# Approximate values from a learned model (not calculations)

pyrite-type ruthenium ditelluride, hydrogen at an interstitial site by ML-r2SCAN with HSE06 band edges (remark: further charges may be stable) => E(0/+) - E_VBM 0.8 eV
Ba3LaCuAs4 (Cm) by ML-HSE06 => estimated energy gap 0.3 eV
HfB2C (Pbam, orthorhombic), (011) facet by ML-r2SCAN => E_vac − E_F 3.7 eV
KGdCuWO6 (P21) by ML-r2SCAN => electron effective mass m* 8 m_e